AlAsP (P fraction 0.5625)/InGaP (In fraction 0.9375), coherently strained to (110)-oriented GaAs by ML-HSE06+SOC (remark: this method failed a lab check) → CBO (second layer − the first layer) -0.08 eV
CaBiO2I (space group Cmcm, no. 63) by ML-DFT-r2SCAN (remark: without LO-TO splitting) → top zone-centre optical mode 546 cm⁻¹